According to ML-DFT (r2SCAN), Au3Hf4Pt (P4/mmm) has an intraband plasma frequency of 5.0 eV.
According to ML-DFT (r2SCAN), Ag3Au3Sc11Zr2 (P-4m2) has an intraband plasma frequency of 1.9 eV.
According to ML-DFT (r2SCAN), Hf5LaMg2Y2 (Cm) has an intraband plasma frequency of 2.1 eV.
At the ML-DFT (r2SCAN) level, Ga2Th3 (P4/mbm) shows an intraband plasma frequency of 3.1 eV.
At the ML-DFT (r2SCAN) level, AgNScZr2 (P4/mmm) shows a r2SCAN plasma frequency of 3.4 eV.
According to ML-DFT (r2SCAN), As4Fe3Pd (Pm) has an intraband plasma frequency of 2.2 eV.
According to ML-DFT (r2SCAN), In4Se3 (tetraindium triselenide) (P2_1/m) has a r2SCAN plasma frequency of 0.8 eV.
According to ML-DFT (r2SCAN), Ni2PtY2 (Immm) has an intraband plasma frequency of 3.8 eV.
According to ML-DFT (r2SCAN), CoGa3Sr (I4mm) has an intraband plasma frequency of 3.4 eV.
At the ML-DFT (r2SCAN) level, HfZr2In (P4/mmm) shows an intraband plasma frequency of 3.5 eV.
At the ML-DFT (r2SCAN) level, CdNNb2 (P6_3/mmc) shows an intraband plasma frequency of 4.0 eV.
At the ML-DFT (r2SCAN) level, AlCr2Mn (Immm) shows an intraband plasma frequency of 2.6 eV.
According to ML-DFT (r2SCAN), Pd2SiYb (Pnma) has an intraband plasma frequency of 2.1 eV.
At the ML-DFT (r2SCAN) level, PrAlIn3Ga6Ru (C2/m) shows an intraband plasma frequency of 4.0 eV.
At the ML-DFT (r2SCAN) level, Au5Cu (P-62m) shows an intraband plasma frequency of 8.0 eV.
According to ML-DFT (r2SCAN), HfCu4Zn (F-43m) has an intraband plasma frequency of 2.4 eV.